ML estimates for known or invented materials:

| Crystal | Theory | Remark | ΔE_form [eV atom⁻¹] |
|---|---|---|---|
| amorphous Sr56Si40La4 oxynitride with 15% N | ML-r²SCAN | a learned potential made the glass | -2.89 |
| glassy strontium aluminum silicon tantalum oxide (Sr₀.₅₇Al₀.₂₃Si₀.₁₂Ta₀.₀₈O₁.₃₅₅) | ML-r²SCAN | a learned potential made the glass | -3.17 |